Formula  Theory  Remark  Effective workfunction Φ_eff [eV]
crystalline PtW on amorphous HfO2  ML-DFT (r2SCAN)  a learned potential made the glass; this method failed a lab check  4.5